Estimates for ideal, clean interfaces

crystal, method, W_sep [J m⁻²]
film of CoSi₂(111) [Fm3̄m] on TiTc(100) [Pm3̄m], ML-r2SCAN+rVV10, 5.23
P-4m2 CdZnTe2(100) [zincblende (110)] on I4/mmm La2O2Te(103), ML-r2SCAN+rVV10, 0.59